A fitted model's guesses for possibly hypothetical materials (not calculations).

crystal & symmetry & case & method & result \\
\hline
Cs$_2$HgO$_2$ (001)/TiO$_2$ (101) (I4$_1$/amd) & - & - & ML-r²SCAN+rVV10 with HSE06 band edges & E$_v$(Cs$_2$HgO$_2$) - E$_v$(TiO$_2$) 2.83 eV \\
ScPt$_3$/Si (110) interface, with segregated Pt & - & - & ML-r²SCAN & interface energy -0.48 J/m2 \\
monoclinic At$_2$HgO$_2$Sr$_2$ & #12 & - & ML-r²SCAN+rVV10 & formation energy per atom -1.91 eV/atom \\
monoclinic As$_2$BRb$_3$ & #15 & - & ML-r²SCAN+rVV10 & effective mass of holes 2.01 m_e \\
orthorhombic Nb$_4$Ni$_3$Sb & #25 & - & ML-r²SCAN & estimated VBM–CBM gap 0.00 eV \\
RhPtLa2 & Pmc21 & - & ML-r²SCAN & estimated VBM–CBM gap 0.00 eV \\
monoclinic B$_2$F$_9$La$_5$O$_6$ & #15 & - & ML-r²SCAN & electron band mass 19.5 m_e \\
orthorhombic AtBr$_3$K$_4$ & #65 & - & ML-r²SCAN+rVV10 & formation energy per atom -1.84 eV/atom \\
orthorhombic KHC$_4$S$_4$F$_2$ & #57 & - & ML-r²SCAN+rVV10 & incompressibility 14.1 GPa \\
tetragonal AgZn$_2$ & #139 & - & ML-r²SCAN & free-carrier plasma frequency 9.13 eV \\
cubic AsS$_3$Sc$_3$ & #214 & neutral Sc monovacancy ($\mathrm{V_{Sc}}$), Sc-rich & ML-r²SCAN+U+rVV10 & E$_f$ 6.71 eV \\
Pb2In2S5 & Cmcm & (150) surface & ML-r²SCAN & surface energy σ 0.31 J/m2 \\